Estimated by a model fitted to DFT

When Im-3m Na(100) on Pm-3m SrMg(111) is calculated with ML-estimated r2SCAN+rVV10, the work of separation per unit area is 0.71 J m⁻².
We ran ML-estimated r2SCAN+rVV10 on P63/mmc Os(10-11) grown on Fd-3m LiZn(111) and found that its work of separation per unit area is 3.63 J m⁻².
When Imm2 Cu2SnTe3(010) on P-3m1 Ge2Sb2Te5(0001) is calculated with ML-estimated r2SCAN+rVV10 (remark: this method failed a lab check: work of separation), the work of separation per unit area is 0.22 J m⁻².
When CuAu(101)/W2C(111) is calculated with ML-estimated r2SCAN+rVV10 (remark: this method has passed no lab check, and failed one on pairs that react), the interface separation energy is 2.97 J m⁻².
When Pm-3m TbHg(111) grown on Pm-3m LaZn(110) is calculated with ML-estimated r2SCAN+rVV10, the work of separation per unit area is 2.02 J m⁻².
We ran ML-estimated r2SCAN+rVV10 on P63/mmc Tc(10-10) grown on P63/mmc BaAgP(10-10) (remark: this method failed a lab check: work of separation) and found that its work of separation per unit area is 2.08 J m⁻².
We ran ML-estimated r2SCAN+rVV10 on Pm-3m LuPd(100) grown on P63/mmc Hf(10-10) and found that its work of separation per unit area is 3.65 J m⁻².
When Pm-3m CuAu3(111) grown on P63mc MoN(11-20) is calculated with ML-estimated r2SCAN+rVV10, the work of separation per unit area is 2.61 J m⁻².
We ran ML-estimated r2SCAN+rVV10 on Fm-3m Ir2P(110) grown on Pm-3n V3Si(110) and found that its work of separation per unit area is 5.33 J m⁻².
When C2221 Y3TaO7(010) grown on I-4 Cu2ZnSnS4(001) is calculated with ML-estimated r2SCAN+rVV10, the work of separation per unit area is 1.4 J m⁻².
When Fm-3m Au(111) grown on P2/c GdTaO4(010) is calculated with ML-estimated r2SCAN+rVV10 (remark: this method failed a lab check: work of separation), the work of separation per unit area is 0.55 J m⁻².
When Pm-3m ZrIr3(100) grown on I41/a SrMoO4(001) is calculated with ML-estimated r2SCAN+rVV10 (remark: this method failed a lab check: work of separation), the work of separation per unit area is 1.71 J m⁻².
We ran ML-estimated r2SCAN+rVV10 on C2 Ni5Ge3(100) grown on Fm-3m Mg2Ge(110) (remark: this method failed a lab check: work of separation) and found that its work of separation per unit area is 2.31 J m⁻².
When RuAl(110) on TaSi2(10−11) (C40 structure) is calculated with ML-estimated r2SCAN+rVV10 (remark: this method has passed no lab check, and failed one on pairs that react), the interface separation energy is 4.29 J m⁻².
When Fm-3m Co2FeGa(100) grown on F-43m InSb(100) is calculated with ML-estimated r2SCAN+rVV10 (remark: this method failed a lab check: work of separation), the work of separation per unit area is 2.26 J m⁻².
We ran ML-estimated r2SCAN+rVV10 on Pm-3m Ni3Si(110) grown on Fm-3m AgCl(110) (remark: this method failed a lab check: work of separation) and found that its work of separation per unit area is 1.95 J m⁻².
We ran ML-estimated r2SCAN+rVV10 on Fm-3m Au(110) grown on P-6m2 WC(11-20) and found that its work of separation per unit area is 2.96 J m⁻².
When P-3m1 Ag2F(01-11) on F-43m TiCoSb(110) is calculated with ML-estimated r2SCAN+rVV10 (remark: this method failed a lab check: work of separation), the work of separation per unit area is 1.87 J m⁻².
We ran ML-estimated r2SCAN+rVV10 on Pm-3m LaCd(100) grown on P4/nmm CuMnAs(100) and found that its work of separation per unit area is 2.26 J m⁻².
When I4/mmm MoSi2(001) on P63/mcm Nb5N6(10-10) is calculated with ML-estimated r2SCAN+rVV10, the work of separation per unit area is 3.24 J m⁻².
We ran ML-estimated r2SCAN+rVV10 on R-3m KNdTe2(10-14) on Cmcm TlI(001) and found that its work of separation per unit area is 0.44 J m⁻².
We ran ML-estimated r2SCAN+rVV10 on Pm-3m MgPd(100) grown on R-3m CaCN2(01-12) (remark: this method failed a lab check: work of separation) and found that its work of separation per unit area is 0.82 J m⁻².
When Pm-3m ScPt3(110) grown on P2/c YTaO4(001) is calculated with ML-estimated r2SCAN+rVV10 (remark: this method failed a lab check: work of separation), the work of separation per unit area is 1.68 J m⁻².
When P213 PdGa(110) grown on P-6m2 TaN(10-11) is calculated with ML-estimated r2SCAN+rVV10, the work of separation per unit area is 3.68 J m⁻².